These calculated values have been blurred a little, so none is exact

With approximate HSE06, we obtain for Lu on Hf's site next to interstitial Cu in monoclinic HfO2 a binding energy (positive if they attract) (between neutral defects) of 4.69 eV.
With approximate HSE06, we obtain for B on Si's site next to B on Si's site in alpha-quartz SiO2 (remark: the host may rearrange around B_Si–B_Si(0)) a binding energy (positive if they attract) (between neutral defects) of 2.21 eV.